MgGaCuIBr4 (Amm2); ML-r2SCAN+rVV10; estimated energy gap: 1.54 eV
Sm-Cu-Al compound SmCuAl3 (I4mm); ML-r2SCAN (remark: 4f levels left out); estimated energy gap: 0.00 eV
Al-Zn-Cu-Sn compound AlZnCu4Sn3 (Pbcn); ML-r2SCAN; enthalpy of formation: 0.00 eV per atom
gallium tantalum vanadium sulfide (GaTa2V2S8) (P4mm); ML-r2SCAN; estimated energy gap: 0.00 eV